Estimates from a network trained on simulations for known or invented materials (not first-principles results):

| crystal | method | unrelaxed work of adhesion [J/m2] |
|---|---|---|
| VN(100)/monolayer BiOI | ML-r2SCAN+rVV10 | 0.4 |